Estimated by a model fitted to DFT

[ML-r²SCAN+rVV10] Fm-3m PbSe(111) on Pnma MgB4(100): work of separation = 0.85 J/m²